Neural-network predictions for materials that may not exist

At the ML-r2SCAN with HSE06 band edges level, a Cl-for-O substitution in BaO4W (space group P2_1/c, monoclinic) (under the most favorable growth conditions for the defect) (remark: further charges may be stable) shows a formation energy with the Fermi level at midgap of 0.59 eV.

According to ML-r2SCAN with HSE06 band edges, the H interstitial in Ba4O10PtTi2 (space group Cmce, orthorhombic) (under the most favorable growth conditions for the defect) (remark: further charges may be stable) has a formation energy with the Fermi level at midgap of 0.94 eV.

According to ML-r2SCAN with HSE06 band edges, Cd on In's site in In3PO4 (space group P63) (in the growth that favours it most) (remark: further charges may be stable) has a formation energy with the Fermi level at midgap of 0.59 eV.

According to ML-r2SCAN with HSE06 band edges, a Se-for-Sb substitution in Ir3MgSb3Ta2 (space group Cc, monoclinic) (under the most favorable growth conditions for the defect) (remark: further charges may be stable) has a formation energy with the Fermi level at midgap of 2.25 eV.